crystal  space group  system  functional  remark  result
SrTlAlSe₄  P4/nbm, No. 125  point defect V_Sr×, Sr-rich regime  ML-r2SCAN+rVV10  -  formation energy 7.1 eV
gallium arsenide/In₀.₁₂₅Ga₀.₈₇₅As₀.₆₂₅P₀.₃₇₅ heterojunction, strained to Ge (110)  -  -  ML-HSE06+SOC  this method failed a lab check  electron barrier from the first layer into the second layer 0.0 eV
monolayer MoSSe (S side down)/tin(100)  -  -  ML-r2SCAN+rVV10 with HSE06 band edges  this method failed a lab check  n-type Schottky barrier height 0.3 eV
Bi2MnF12  P1  -  ML-HSE  -  optical dielectric constant 2.8
La₃Cd₇Pt₃Rh₂  Amm2, No. 38  -  ML-r²SCAN  -  bulk modulus 92 GPa
SrNiCr₂O₈  R3̄, No. 148  -  ML-r²SCAN  without LO-TO splitting  top zone-centre optical mode 967 cm-1
La₃SbPN(011) surface  P2₁/m, No. 11  -  ML-r2SCAN+rVV10  -  work function 3.2 eV
Zn₂Al₂Te₂O₉  Pbam, No. 55  point defect V_Te, in the growth limit that most favours this defect  ML-r2SCAN with HSE06 band edges  further charges may be stable  defect formation energy with EF halfway between the VBM and CBM 4.2 eV
monolayer WSSe (S side down)/zinc(0001)  -  -  ML-r2SCAN+rVV10 with HSE06 band edges  this method failed a lab check  n-type Schottky barrier height 0.4 eV
iron diarsenide (010) [Pnnm] on a calcium zirconate (001) [Pnma] substrate, lattice match 2  -  -  ML-r2SCAN+rVV10  this method failed a lab check  ideal work of separation (W_sep) 1.0 J/m²
WMoS₄  Amm2, No. 38  point defect Se_S  ML-HSE  further charges may be stable  acceptor level (-/0) above Ev 1.6 eV
ScAlCO  P6₃mc, No. 186  point defect Si_Al  ML-r2SCAN with HSE06 band edges  further charges may be stable  donor level (0/+) above Ev 2.2 eV
Ba4Bi2O  I4/mmm  (103) surface, from the bulk band edges  ML-r2SCAN+rVV10  -  IP 1.9 eV
calcium(001) bonded to niobium pentoxide (111)  -  -  ML-r2SCAN+rVV10  this method failed a lab check  separation work 2.5 J/m²
C₁₀H₁₆N₂S₄  P1̄, No. 2  -  ML-r2SCAN+rVV10  -  CBM effective mass 3 m0
Mo₇Tc  P4/mmm, No. 123  -  ML-r²SCAN  -  bare plasma frequency ωpl 6.8 eV
Co₃RhSe₈  C2/m, No. 12  -  ML-r2SCAN+rVV10  -  bare plasma frequency ωpl 3.9 eV
FePt  P4/mmm  (110) surface  ML-r²SCAN  -  surface energy 2.2 J/m²
Gd₂Y₃Mo₂O₁₆  R3̄m, No. 166  -  ML-r2SCAN+U+rVV10  -  formation enthalpy -2.8 eV per atom
MoNi2Pt  Pnma  -  ML-r²SCAN  -  bulk modulus 261 GPa
BiLuO₃/LaAl₀.₅Y₀.₅O₃ heterojunction, strained to Sr₀.₅Pb₀.₅TiO₃ (001)  -  -  an ML model of a dielectric-dependent hybrid+SOC  this method failed a lab check  electron barrier from the first layer into the second layer 2.1 eV
Na2CuIn2  R-3m  (10-11) surface  ML-r²SCAN  -  surface energy 0.3 J/m²
LaAl₀.₇₅Y₀.₂₅O₃/KTa₀.₅Nb₀.₅O₃ heterojunction, strained to NdGaO₃ (001)  -  -  an ML model of a dielectric-dependent hybrid+SOC  this method failed a lab check  hole barrier from the first layer into the second layer 0.1 eV
Tl₂MgSiSe₄  I4̄2m, No. 121  -  ML-HSE  -  predicted energy gap 1.4 eV